# Properties predicted by machine learning for possibly hypothetical materials (not simulated directly)

Os(0001) on NaF(001) (rock salt structure) by ML-r2SCAN+rVV10 (remark: this method failed a lab check) => W_sep 0.42 J/m2